{"compound": "PPtTm", "space_group": "No. 187", "method": "ML-PBEsol + SOC", "resistivity ρ at 300 K [micro-ohm cm]": 30.0}
{"compound": "Ti2Co6B", "space_group": "Fm-3m", "method": "ML-r2SCAN", "resistivity ρ at 300 K [micro-ohm cm]": 25.8}
{"compound": "AsHf", "space_group": "No. 221", "method": "ML-r2SCAN", "resistivity ρ at 300 K [micro-ohm cm]": 46.2}
{"compound": "Be2C3Hf2", "space_group": "No. 166", "method": "ML-r2SCAN", "resistivity ρ at 300 K [micro-ohm cm]": 15.5}